The neutral V<sub>Ba</sub> defect in Ag<sub>2</sub>BaSe<sub>2</sub> (Pnma) (in the barium-rich limit) was studied in ML-r2SCAN+rVV10, where its E<sub>f</sub> equals 5.79 eV.

The neutral V<sub>Pd</sub> defect in Pd<sub>2</sub>InSe<sub>3</sub> (P-3m1) (in the palladium-rich limit) was studied in ML-r2SCAN, where its E<sub>f</sub> equals 1.37 eV.

Within ML-HSE06, the neutral V<sub>O</sub> defect in BeMgO<sub>2</sub> (I-42d) (in the oxygen-rich limit) is found to have an E<sub>f</sub> of 6.89 eV.

The neutral V<sub>K</sub> defect in KGaO<sub>2</sub> (potassium metagallate) (R3) (in the potassium-rich limit) was studied in ML-r2SCAN+U, where its E<sub>f</sub> equals 4.52 eV.